Machine-learning estimates, not calculations

Compound  Functional  Remark  Work of separation W_sep [J/m^2]
Zn(0001) on ZrC(110) (rock salt structure)  ML-predicted r²SCAN+rVV10  this method has passed no lab check, and failed one on pairs that react  2.94
hexagonal Mg(0001)/cubic Pd(110) stack  ML-predicted r²SCAN+rVV10  -  3.85
hexagonal LaCu2(10-10)/cubic VTc(110) stack  ML-predicted r²SCAN+rVV10  -  3.38
tetragonal Ti4O5(100)/rhombohedral PtCoO2(11-20) stack  ML-predicted r²SCAN+rVV10  -  3.02
tetragonal V3B2(100)/orthorhombic CaPtO3(010) stack  ML-predicted r²SCAN+rVV10  this method failed a lab check: work of separation  5.95
orthorhombic YGe(111)/cubic ScAl3(110) stack  ML-predicted r²SCAN+rVV10  -  1.85
hexagonal ScB2(0001)/orthorhombic BiTi8O7(010) stack  ML-predicted r²SCAN+rVV10  -  3.67
HfO2(110) (Pca21)/tetragonal Ba2ZrS4(001) stack  ML-predicted r²SCAN+rVV10  -  1.45